Surrogate-model predictions

With ML-hybrid DFT (HSE06), we obtain for the N–Lu complex (N_O–Lu_Hf) in monoclinic HfO2 (remark: shallow levels aren't counted) an E(4+/5+) - E_VBM of 0.33 eV.